Approximate values from a learned model for known or invented materials

- C<sub>10</sub>H<sub>16</sub>ClN<sub>2</sub>Se<sub>4</sub>Sb in P-1: ML-r2SCAN with spin–orbit coupling E<sub>g</sub> (r2SCAN+SOC) 2.46 eV
- Zn<sub>8</sub>InTe<sub>9</sub>Rh<sub>3</sub>SeS<sub>3</sub> in P1: ML-r2SCAN with spin–orbit coupling E<sub>g</sub> (r2SCAN+SOC) 0.35 eV
- LiBiTe2 in R-3m: ML-r2SCAN with spin–orbit coupling E<sub>g</sub> (r2SCAN+SOC) 0.55 eV
- BiRbSeS in R3m: ML-r2SCAN with spin–orbit coupling E<sub>g</sub> (r2SCAN+SOC) 1.08 eV
- NOF (nitrosyl fluoride) in Pna2<sub>1</sub>: ML-r2SCAN with spin–orbit coupling E<sub>g</sub> (r2SCAN+SOC) 3.59 eV
- NH6AsO4 in I-42d: ML-r2SCAN with spin–orbit coupling E<sub>g</sub> (r2SCAN+SOC) 5.00 eV
- Rb4Ce2S5 in Pnma: ML-r2SCAN with spin–orbit coupling E<sub>g</sub> (r2SCAN+SOC) 0.69 eV
- VON in Fdd2: ML-r2SCAN with spin–orbit coupling E<sub>g</sub> (r2SCAN+SOC) 1.12 eV
- BiSI2ClO8 in Cmcm: ML-r2SCAN with spin–orbit coupling E<sub>g</sub> (r2SCAN+SOC) 2.82 eV
- Ti<sub>3</sub>Mn<sub>2</sub>O<sub>8</sub> in C2/m: ML-r2SCAN with spin–orbit coupling E<sub>g</sub> (r2SCAN+SOC) 1.75 eV
- GaOI in Pca2<sub>1</sub>: ML-r2SCAN with spin–orbit coupling E<sub>g</sub> (r2SCAN+SOC) 2.07 eV
- RuY<sub>4</sub>Cl<sub>4</sub> in C2/c: ML-r2SCAN with spin–orbit coupling E<sub>g</sub> (r2SCAN+SOC) 0.78 eV
- La6Lu4Ti5Se10N10 in Aea2: ML-r2SCAN with spin–orbit coupling E<sub>g</sub> (r2SCAN+SOC) 0.78 eV
- InRb<sub>2</sub>I<sub>3</sub> in C2/m: ML-r2SCAN with spin–orbit coupling E<sub>g</sub> (r2SCAN+SOC) 3.14 eV
- HfAl<sub>2</sub>CaO<sub>6</sub> in Aem2: ML-r2SCAN with spin–orbit coupling E<sub>g</sub> (r2SCAN+SOC) 5.17 eV
- PdBaH<sub>4</sub> in Immm: ML-r2SCAN with spin–orbit coupling E<sub>g</sub> (r2SCAN+SOC) 1.97 eV
- CdSb<sub>4</sub>O<sub>11</sub> in P-1: ML-r2SCAN with spin–orbit coupling E<sub>g</sub> (r2SCAN+SOC) 1.73 eV
- K<sub>2</sub>B<sub>12</sub>H<sub>12</sub> (potassium dodecahydro-closo-dodecaborate) in P2<sub>1</sub>/c: ML-r2SCAN with spin–orbit coupling E<sub>g</sub> (r2SCAN+SOC) 6.07 eV
- ScTlSeO in Pnnm: ML-r2SCAN with spin–orbit coupling E<sub>g</sub> (r2SCAN+SOC) 1.11 eV
- Ga<sub>5</sub>K<sub>15</sub>Se<sub>21</sub>S<sub>7</sub> in P-1: ML-r2SCAN with spin–orbit coupling E<sub>g</sub> (r2SCAN+SOC) 1.72 eV
- ThY<sub>2</sub>PbTe<sub>6</sub> in C2/m: ML-r2SCAN with spin–orbit coupling E<sub>g</sub> (r2SCAN+SOC) 1.18 eV
- Cd<sub>3</sub>Cs<sub>2</sub>Fr<sub>2</sub>Cl<sub>10</sub> in I4/mmm: ML-r2SCAN with spin–orbit coupling E<sub>g</sub> (r2SCAN+SOC) 2.89 eV
- TaURbO<sub>6</sub> in Imma: ML-r2SCAN with spin–orbit coupling E<sub>g</sub> (r2SCAN+SOC) 1.71 eV
- C<sub>11</sub>H<sub>17</sub>N<sub>3</sub>O<sub>4</sub>W in P-1: ML-r2SCAN with spin–orbit coupling E<sub>g</sub> (r2SCAN+SOC) 3.28 eV